Machine-learning estimates, not calculations

Formula	Symmetry	System	Method	Result
zinc-blende GaP	-	C_P-Vac_Ga pair	ML-estimated HSE	complex binding energy (C_P⁻ + Vac_Ga⁰ + 2 h⁺ -> (C_P-Vac_Ga)⁺, positive means attraction) 1.45 eV
HfZrO₄	Pc	Sr_Hf-Zn_Hf pair, an ordered alloy	surrogate HSE	complex binding energy (Sr_Hf⁰ + Zn_Hf⁻ -> (Sr_Hf-Zn_Hf)⁻, positive means attraction) 1.26 eV
zircon-type ZrSiO₄	-	C_Zr-Y_Zr pair	estimated HSE	complex binding energy (C_Zr³⁻ + Y_Zr⁻ -> (C_Zr-Y_Zr)⁴⁻, positive means attraction) -0.49 eV
α-Al₂O₃	R3̄c	Si_Al-Sn_Al pair	surrogate HSE	complex binding energy (Si_Al³⁻ + Sn_Al⁻ -> (Si_Al-Sn_Al)⁴⁻, positive means attraction) 0.44 eV
h-BN	P6₃/mmc	C_B-Ga_N pair	ML-predicted HSE	complex binding energy (E_F at midgap, positive means attraction) 2.3 eV
wurtzite GaN	P6₃mc	Y_Ga-Cuᵢ pair	ML-estimated HSE	complex binding energy (Y_Ga⁰ + Cuᵢ⁻ -> (Y_Ga-Cuᵢ)⁻, positive means attraction) 0.43 eV
diamond cubic Si	Fd-3m	Zn on Si's site next to interstitial Fe	estimated HSE	complex binding energy (Zn_Si⁻ + Feᵢ⁺ -> (Zn_Si-Feᵢ)⁰, positive means attraction) 1.3 eV
rutile SnO2	P42/mnm	Sr on Sn's site next to Y on Sn's site	ML-estimated HSE	complex binding energy (Sr_Sn⁰ + Y_Sn⁻ -> (Sr_Sn-Y_Sn)⁻, positive means attraction) 0.73 eV
cubic diamond (C)	-	Ge_C-Oᵢ pair	ML-estimated HSE	complex binding energy (Ge_C⁰ + Oᵢ⁰ + h⁺ -> (Ge_C-Oᵢ)⁺, positive means attraction) 0.27 eV
hafnon (HfSiO₄)	-	Zr_Hf-Hᵢ pair	ML-estimated HSE	complex binding energy (Zr_Hf⁰ + Hᵢ⁻ -> (Zr_Hf-Hᵢ)⁻, positive means attraction) 0.24 eV
2H-WS₂	-	Zn_W-Cuᵢ pair	estimated HSE	complex binding energy (E_F at the CBM, positive means attraction) 1.53 eV
zinc-blende GaSb	F-43m	As on Sb's site next to Ga on Sb's site	ML-predicted HSE	complex binding energy (As_Sb⁰ + Ga_Sb⁻ -> (As_Sb-Ga_Sb)⁻, positive means attraction) 0.1 eV
4H-SiC	P6₃mc	Be_Si-Cr_Si pair	ML-estimated HSE	complex binding energy (neutral pair from neutral constituents, positive means attraction) 1.15 eV
zinc-blende ZnSe	-	Li_Zn-Zr_Zn pair	estimated HSE	complex binding energy (Li_Zn⁻ + Zr_Zn⁺ -> (Li_Zn-Zr_Zn)⁰, positive means attraction) 0.44 eV
beta-Si₃N₄	P6₃/m	Ca_Si-Ta_Si pair	ML-estimated HSE	complex binding energy (E_F at the CBM, positive means attraction) -1.05 eV
wurtzite AlN	-	Fe_Al-Mg_Al pair	ML-HSE	complex binding energy (Fe_Al⁺ + Mg_Al⁰ -> (Fe_Al-Mg_Al)⁺, positive means attraction) 0.25 eV